Nd4Ge2O7S3 in I4_1/amd, No. 141 / ML-DFT (r2SCAN) / hole mass: 2.34 m_e
ordered SnSe0.5S0.5 in I-42d, No. 122 / ML-DFT (r2SCAN) / electronic permittivity by r2SCAN: 11.0